{"formula": "Ga2BeSe4", "sg": "#121", "xc": "ML-r²SCAN+rVV10 shifted to the HSE06 gap", "estimated absorption threshold measured from the band-gap energy [eV]": 0.062}
{"formula": "InBS3", "sg": "Cc", "xc": "ML-r²SCAN shifted to the HSE06 gap", "estimated absorption threshold measured from the band-gap energy [eV]": 0.270}
{"formula": "CrSiV2O6", "sg": "#1", "xc": "ML-r²SCAN+U shifted to the HSE06 gap", "estimated absorption threshold measured from the band-gap energy [eV]": 0.092}
{"formula": "EuLu3Sb2(PO4)6", "sg": "P1", "xc": "ML-r²SCAN+U shifted to the HSE06 gap", "estimated absorption threshold measured from the band-gap energy [eV]": 0.045}
{"formula": "Sr2SeS", "sg": "#129", "xc": "ML-r²SCAN shifted to the HSE06 gap", "estimated absorption threshold measured from the band-gap energy [eV]": 0.483}
{"formula": "WCoYO6", "sg": "#15", "xc": "ML-r²SCAN+U shifted to the HSE06 gap", "estimated absorption threshold measured from the band-gap energy [eV]": 0.078}
{"formula": "In2Si2Se7", "sg": "#12", "xc": "ML-r²SCAN shifted to the HSE06 gap + SOC", "estimated absorption threshold measured from the band-gap energy [eV]": 0.364}
{"formula": "Ge2WCl8", "sg": "#29", "xc": "ML-r²SCAN+U+rVV10 shifted to the HSE06 gap", "estimated absorption threshold measured from the band-gap energy [eV]": 0.155}
{"formula": "PtK2I2Br4", "sg": "#139", "xc": "ML-r²SCAN+rVV10 shifted to the HSE06 gap", "estimated absorption threshold measured from the band-gap energy [eV]": 0.779}
{"formula": "Ca7SeBr12", "sg": "#148", "xc": "ML-r²SCAN+rVV10 shifted to the HSE06 gap", "estimated absorption threshold measured from the band-gap energy [eV]": 0.082}
{"formula": "MoMgNaCl6", "sg": "#163", "xc": "ML-r²SCAN+U+rVV10 shifted to the HSE06 gap", "estimated absorption threshold measured from the band-gap energy [eV]": 0.107}
{"formula": "PuAcK2O6", "sg": "#225", "xc": "ML-r²SCAN shifted to the HSE06 gap", "estimated absorption threshold measured from the band-gap energy [eV]": 0.193}
{"formula": "Ga3O4", "sg": "#14", "xc": "ML-r²SCAN+U shifted to the HSE06 gap", "estimated absorption threshold measured from the band-gap energy [eV]": 0.190}
{"formula": "Y6Ba3CN2O11", "sg": "#71", "xc": "ML-r²SCAN shifted to the HSE06 gap + SOC", "estimated absorption threshold measured from the band-gap energy [eV]": 0.547}
{"formula": "Sr(AlF4)2", "sg": "C2/m", "xc": "ML-r²SCAN+rVV10 shifted to the HSE06 gap", "estimated absorption threshold measured from the band-gap energy [eV]": 0.327}
{"formula": "MnWCa2O6", "sg": "#12", "xc": "ML-r²SCAN+U shifted to the HSE06 gap", "estimated absorption threshold measured from the band-gap energy [eV]": 0.173}
{"formula": "U3PaNa4N8", "sg": "#166", "xc": "ML-r²SCAN shifted to the HSE06 gap", "estimated absorption threshold measured from the band-gap energy [eV]": 0.101}
{"formula": "MoLaRa2O6", "sg": "#2", "xc": "ML-r²SCAN+U shifted to the HSE06 gap", "estimated absorption threshold measured from the band-gap energy [eV]": 1.331}
{"formula": "B4H35C29Se2N", "sg": "#14", "xc": "ML-r²SCAN+rVV10 shifted to the HSE06 gap", "estimated absorption threshold measured from the band-gap energy [eV]": 0.063}
{"formula": "TiMn7Sn6Cd2O24", "sg": "#1", "xc": "ML-r²SCAN+U shifted to the HSE06 gap", "estimated absorption threshold measured from the band-gap energy [eV]": 0.344}
{"formula": "BaNaCsH4", "sg": "#63", "xc": "ML-r²SCAN shifted to the HSE06 gap", "estimated absorption threshold measured from the band-gap energy [eV]": 0.312}
{"formula": "BeMnZr3MgN6", "sg": "#13", "xc": "ML-r²SCAN shifted to the HSE06 gap", "estimated absorption threshold measured from the band-gap energy [eV]": 0.458}
{"formula": "K4GeSe4", "sg": "#218", "xc": "ML-r²SCAN+rVV10 shifted to the HSE06 gap", "estimated absorption threshold measured from the band-gap energy [eV]": 0.145}
{"formula": "RbAlAs", "sg": "C2/m", "xc": "ML-r²SCAN+rVV10 shifted to the HSE06 gap", "estimated absorption threshold measured from the band-gap energy [eV]": 0.584}
{"formula": "NaTiHF6", "sg": "#2", "xc": "ML-r²SCAN+rVV10 shifted to the HSE06 gap", "estimated absorption threshold measured from the band-gap energy [eV]": 0.046}
{"formula": "CaFP", "sg": "#5", "xc": "ML-r²SCAN shifted to the HSE06 gap", "estimated absorption threshold measured from the band-gap energy [eV]": 0.329}
{"formula": "Bi2MgBaNa2", "sg": "#115", "xc": "ML-r²SCAN+rVV10 shifted to the HSE06 gap", "estimated absorption threshold measured from the band-gap energy [eV]": 0.113}
{"formula": "MgGeTiS4", "sg": "Pccn", "xc": "ML-r²SCAN shifted to the HSE06 gap", "estimated absorption threshold measured from the band-gap energy [eV]": 0.140}
{"formula": "PtSrTeO6", "sg": "#149", "xc": "ML-r²SCAN shifted to the HSE06 gap", "estimated absorption threshold measured from the band-gap energy [eV]": 0.128}
{"formula": "AsAlI2Br2", "sg": "#5", "xc": "ML-r²SCAN+rVV10 shifted to the HSE06 gap", "estimated absorption threshold measured from the band-gap energy [eV]": 0.127}
{"formula": "P18H19NSe2", "sg": "#2", "xc": "ML-r²SCAN+rVV10 shifted to the HSE06 gap", "estimated absorption threshold measured from the band-gap energy [eV]": 0.127}
{"formula": "Bi4MgCaO12", "sg": "#162", "xc": "ML-r²SCAN shifted to the HSE06 gap", "estimated absorption threshold measured from the band-gap energy [eV]": 0.312}